Estimates, from a fitted model

# ML-estimated band gap [eV]; ML-estimated hardness [GPa]; ML-estimated highest phonon frequency [cm^-1]; ML-estimated shear modulus G [GPa]; ML-estimated Debye temperature Θ_D [K]
CsPbBr0.2O2.8 2.5 2.1 680 17.8 196
CeBi3S6 0.69 1.5 290 23.5 212
MnAl2Te4 2.3 2.0 320 16.9 199
Sr3F3SbS3 2.4 2.2 410 26.0 282
Si0.98C0.02 (No. 227) 1.0 10 590 65 636
In2ZnTlSmS6 2.3 2.4 360 22.8 231
Cd2Sn0.95Si0.05GeP4 1.5 5.9 400 34.3 313
Rh0.0134Ir0.6566Se2 0.63 4.8 260 58 272
Cd4GeS6Co0.0049Mn0.0001 2.5 2.3 380 19.0 226
CdTeI 2.0 0.77 180 10.0 134
La2Ti2.85P0.15CuO10 2.5 7.8 890 67 479
CuCr1.6Sn0.4S4 0.76 4.0 390 37.0 324
Rb0.5K2.5YP2O8 7.4 3.3 1100 30.1 406
BaSrSi 0.8 1.6 210 15.9 202
Ga3Mn4F17 6.7 3.4 640 36.0 413
BaLaBS4 3.4 2.8 750 23.1 259
CdLuO3 3.4 7.1 610 51 336
AgTaTe2O7 3.4 4.4 900 40.2 304
Ga1.1Sb0.9Se0.15 0.70 4.2 250 32.7 266
BiSr2PO6 3.5 4.2 1000 33.6 323
ordered Rb0.5Cs0.5Br 6.9 0.13 90 7.3 138
MnZr(BO3)2 4.3 6.7 1300 72 596
HfK2TeO6 3.7 8 830 101 553
BaLaCu0.99Ag0.01Te3 1.5 1.7 160 18.5 176
Zn0.8Al2.1Ag0.1Te1.08Se2.92 2.9 2.8 390 22.8 249
BiOBr0.7I0.3 (No. 129) 2.0 1.4 490 21.7 160
Cs9Sb2Pt3Cl27 2.2 1.0 350 6.4 130
HgCrTe4Si 0.54 1.7 420 15.7 156
C2/m CaV2S4 0.78 3.9 410 42.7 382
Ti10Ni11O31 2.7 7.8 710 86 599
Mg0.05V0.87Sb0.95Co 0.22 5.9 310 64 367
Ir3Ge0.42Sc2.58Se8 0.64 3.6 280 31.6 222